Surrogate-model predictions

cubic Al(111) with a hexagonal YB₂(112̄0) overlayer by ML-r2SCAN+rVV10 -> work of separation 2.31 J m⁻²
orthorhombic PdP₂O₆(210) with a hexagonal Co(0001) overlayer by ML-r2SCAN+rVV10 (remark: this method failed a lab check: work of separation) -> work of separation 1.37 J m⁻²
I4/mcm V5Si3(110) on P6/mmm YB2(11-20) by ML-r2SCAN+rVV10 -> work of separation 3.45 J m⁻²
hexagonal PtSn(101̄0) with a hexagonal CuS(0001) overlayer by ML-r2SCAN+rVV10 -> work of separation 1.21 J m⁻²
rhombohedral MoS₂(0001) with a tetragonal SrS₂(112) overlayer by ML-r2SCAN+rVV10 -> work of separation 0.42 J m⁻²
C2221 Y3TaO7(010) on Cmc21 Bi2SiO5(100) by ML-r2SCAN+rVV10 -> work of separation 1.54 J m⁻²
hexagonal MgMoN₂(0001) with an orthorhombic SrCO₃(100) overlayer by ML-r2SCAN+rVV10 -> work of separation 1.13 J m⁻²
tetragonal SrWO₄(101) with an orthorhombic YGe₃(010) overlayer by ML-r2SCAN+rVV10 (remark: this method failed a lab check: work of separation) -> work of separation 0.95 J m⁻²
orthorhombic YAlO₃(001) with a hexagonal MoC(101̄0) overlayer by ML-r2SCAN+rVV10 (remark: this method failed a lab check: work of separation) -> work of separation 1.4 J m⁻²
SiC(110) [F4̄3m] with a cubic Cs(110) overlayer by ML-r2SCAN+rVV10 (remark: this method failed a lab check: work of separation) -> work of separation 0.97 J m⁻²
cubic ZnS(110) with an orthorhombic Au₂O₃(110) overlayer by ML-r2SCAN+rVV10 -> work of separation 1.8 J m⁻²
SiC(110) [F4̄3m] with a cubic SrTl(100) overlayer by ML-r2SCAN+rVV10 (remark: this method failed a lab check: work of separation) -> work of separation 1.85 J m⁻²